ML-r²SCAN predicts that a dilute Ba solute in Ni (Fm-3m) has a solution enthalpy referenced to the pure solute element of 5.00 eV.
ML-r²SCAN and r²SCAN+rVV10 predicts that Ag₂HgS₄Ti (No. 31) has a static relative permittivity of 13.5.
ML-r²SCAN+U gives Mg5Mn3In5Ga2O20 (P-1) (at 300 K) an isotopically pure lattice thermal conductivity of 7.3 W/mK.
ML-r²SCAN+rVV10 gives the cubic Ag(111)/cubic MgAl₂O₄(100) interface, fit 3 (remark: this method failed a lab check) a work of separation of 0.91 J/m^2.
an ML model of a dielectric-dependent hybrid with spin–orbit coupling predicts that the interface of CaHfO₃ with BiScO₃ grown on BaTiO₃(001) (remark: this method failed a lab check) has a band offset CBM(BiScO₃) − CBM(CaHfO₃) of -1.86 eV.
ML-r²SCAN predicts that FeV2Se4 (C2/m) has a bulk resistivity at room temperature of 137 uOhm cm.
ML-r²SCAN+rVV10 with HSE06 band edges gives an orthorhombic Mo₂C(101)/tetragonal CaMoO₄(001) stack (remark: this method failed a lab check) a barrier height ΦBn of 0.55 eV.
ML-r²SCAN predicts that a Zr₂Si contact on CdS(101̄0) has an interfacial energy per unit area (γ_int) of -0.41 J/m^2.